At the ML-r²SCAN level, Ga₃Si₂Ge₃Mo₄ (P1) shows a maximum Drude plasma frequency of 2.6 eV.

At the ML-r²SCAN level, Cd₁₄AgIn (P4/mmm) shows a maximum Drude plasma frequency of 8.3 eV.

According to ML-r²SCAN, V₂B₃ (C2/m) has a maximum Drude plasma frequency of 5.0 eV.

At the ML-r²SCAN level, Y₃PdAl₃ (C2/m) shows a maximum Drude plasma frequency of 3.3 eV.

At the ML-r²SCAN level, Pd₂PtCu₆ (C2/m) shows a maximum Drude plasma frequency of 5.9 eV.

At the ML-r²SCAN level, Mn₂AlGePd₁₀ (P321) shows a maximum Drude plasma frequency of 4.0 eV.

At the ML-r²SCAN+rVV10 level, Hf₂Nb₂Cu₃SN₄ (P1) shows a maximum Drude plasma frequency of 3.5 eV.

At the ML-r²SCAN level, HfIrZn₁₁ (C2/m) shows a maximum Drude plasma frequency of 5.0 eV.

At the ML-r²SCAN level, CaNi₅As₃ (Cmcm) shows a maximum Drude plasma frequency of 3.0 eV.

According to ML-r²SCAN, MnCo5Si (P4/mmm) has a maximum Drude plasma frequency of 4.3 eV.

According to ML-r²SCAN, TaTi2W3Au6 (Pna21) has a maximum Drude plasma frequency of 3.9 eV.

According to ML-r²SCAN, AlGaMo4W12 (Pmc21) has a maximum Drude plasma frequency of 4.9 eV.

According to ML-r²SCAN, MgCoAl₂ (Cmcm) has a maximum Drude plasma frequency of 5.9 eV.

According to ML-r²SCAN, Cu₃AmS₃ (P-31m) has a maximum Drude plasma frequency of 1.9 eV.

According to ML-r²SCAN, CuNi₂Zn (I4/mmm) has a maximum Drude plasma frequency of 6.4 eV.

According to ML-r²SCAN, CaNiAl4 (Pmma) has a maximum Drude plasma frequency of 3.7 eV.

At the ML-r²SCAN level, Y₃MnSc₃S₈ (R-3m) shows a maximum Drude plasma frequency of 3.3 eV.

At the ML-r²SCAN level, Ti₃VRu₄ (Pmmm) shows a maximum Drude plasma frequency of 4.3 eV.

At the ML-r²SCAN level, Mo₂RhPt (Cmmm) shows a maximum Drude plasma frequency of 6.9 eV.

According to ML-r²SCAN, Sr₄Pd₄Ge₃ (C2/c) has a maximum Drude plasma frequency of 2.8 eV.

At the ML-r²SCAN level, La₃Pt₂Au₂Rh₃ (I4/mmm) shows a maximum Drude plasma frequency of 3.6 eV.

According to ML-r²SCAN, TiCoGe₂ (Cmcm) has a maximum Drude plasma frequency of 3.6 eV.

At the ML-r²SCAN level, MgAg₆Ga₄ (P-6m2) shows a maximum Drude plasma frequency of 6.7 eV.

According to ML-r²SCAN, Sr₃Ir₂Ga₉ (Immm) has a maximum Drude plasma frequency of 3.9 eV.